Predictions of a model fitted to DFT for possibly hypothetical materials (not first-principles results).

[ML-r2SCAN+rVV10] a-HfAlPOx (Hf:Al:P = 49:35:16) (remark: a learned potential made the glass): average bond length = 1.950 Å